Surrogate-model predictions

Task: estimate the ML-predicted r2SCAN+rVV10 result for Pm-3m VTc(100) on Cmce Ga(111).
Answer: work of separation W_sep 4.24 J m⁻²

Task: estimate the ML-predicted r2SCAN+rVV10 result for AlP (111)A [F4̄3m] on top of Be₂C (111) [Fm3̄m].
Answer: work of separation W_sep 0.81 J m⁻²

Q: What does ML-predicted r2SCAN+rVV10 give for P-4m2 AlInAs2(100) [zincblende (110)] on Pm-3m CsAu(110)?
A: The work of separation W_sep is 0.75 J m⁻².

Q: What does ML-predicted r2SCAN+rVV10 give for Pm-3m TaIr3(110) on Pm-3m TbMg(100)?
A: The work of separation W_sep is 4.5 J m⁻².

Q: What does ML-predicted r2SCAN+rVV10 give for PdSb₂ (100) [Pa3̄] on top of TaN (100) [Fm3̄m]?
A: The work of separation W_sep is 1.25 J m⁻².

Task: estimate the ML-predicted r2SCAN+rVV10 result for Nb₅Se₄ (100) [I4/m] on top of Cu (100) [Fm3̄m].
Answer: work of separation W_sep 0.96 J m⁻²

Q: What does ML-predicted r2SCAN+rVV10 give for HfO₂ (001) (baddeleyite structure) with an Y (0001) overlayer (remark: this method failed a lab check: a work of adhesion's change between two substrates)?
A: The work of separation W_sep is 2.34 J m⁻².

Q: What does ML-predicted r2SCAN+rVV10 give for Pm-3n Nb3Te(111) on R-3m Y2C(0001)?
A: The work of separation W_sep is 2.21 J m⁻².

Q: What does ML-predicted r2SCAN+rVV10 give for PbSe (100) [Fm3̄m] on top of Mg₃Sb₂ (101̄1) [P3̄m1]?
A: The work of separation W_sep is 0.67 J m⁻².

Task: estimate the ML-predicted r2SCAN+rVV10 result for F-43m BN(110) on Pa-3 ZnSe2(110).
Answer: work of separation W_sep 0.5 J m⁻²

Q: What does ML-predicted r2SCAN+rVV10 give for PdGa (110) [P2₁3] on top of NiSi (001) [Pnma]?
A: The work of separation W_sep is 3.2 J m⁻².

Q: What does ML-predicted r2SCAN+rVV10 give for Cu₂SiS₃ (010) [Cc] on top of Sr₂SnS₄ (100) [Ama2]?
A: The work of separation W_sep is 0.83 J m⁻².

Task: estimate the ML-predicted r2SCAN+rVV10 result for P6/mmm CoSn(20-21) on Immm Na2PtO2(001) (remark: this method failed a lab check: work of separation).
Answer: work of separation W_sep 0.61 J m⁻²

Task: estimate the ML-predicted r2SCAN+rVV10 result for Pm-3m ScRh3(111) on Pm-3m LaZn(111).
Answer: work of separation W_sep 3.37 J m⁻²

Task: estimate the ML-predicted r2SCAN+rVV10 result for NbP (001) [I4₁md] on top of SnO (001) [P4/nmm] (remark: this method failed a lab check: work of separation).
Answer: work of separation W_sep 1.71 J m⁻²

Q: What does ML-predicted r2SCAN+rVV10 give for Sn (101) [I4₁/amd] on top of TlF₃ (010) [Pnma] (remark: this method failed a lab check: work of separation)?
A: The work of separation W_sep is 2.26 J m⁻².

Task: estimate the ML-predicted r2SCAN+rVV10 result for YbIn (111) [Pm3̄m] on top of TaSi₂ (0001) [P6₄22].
Answer: work of separation W_sep 2.39 J m⁻²

Task: estimate the ML-predicted r2SCAN+rVV10 result for PdGe (011) [Pnma] on top of AlNbO₄ (201̄) [C2/m] (remark: this method failed a lab check: work of separation).
Answer: work of separation W_sep 0.49 J m⁻²

Q: What does ML-predicted r2SCAN+rVV10 give for SnS (100) [Pnma] on top of BeO (101̄0) [P6₃mc]?
A: The work of separation W_sep is 0.47 J m⁻².

Task: estimate the ML-predicted r2SCAN+rVV10 result for Ru (0001) [P6₃/mmc] on top of Ba₂ZnAs₂ (010) [Ibam] (remark: this method failed a lab check: work of separation).
Answer: work of separation W_sep 1.55 J m⁻²

Q: What does ML-predicted r2SCAN+rVV10 give for VSi₂ (112̄1) (C40 structure) with a Zn (0001) overlayer (remark: this method has passed no lab check, and failed one on pairs that react)?
A: The work of separation W_sep is 1.78 J m⁻².

Q: What does ML-predicted r2SCAN+rVV10 give for Na₂O (111) [Fm3̄m] on top of BN (0001) [P6₃/mmc]?
A: The work of separation W_sep is 0.27 J m⁻².

Q: What does ML-predicted r2SCAN+rVV10 give for I41md NbAs(101) on P-3m1 MgO2H2(0001) (remark: this method failed a lab check: work of separation)?
A: The work of separation W_sep is 0.37 J m⁻².

Task: estimate the ML-predicted r2SCAN+rVV10 result for WB₂ (0001) [P6₃/mmc] on top of Sc₃InN (110) [Pm3̄m].
Answer: work of separation W_sep 3.12 J m⁻²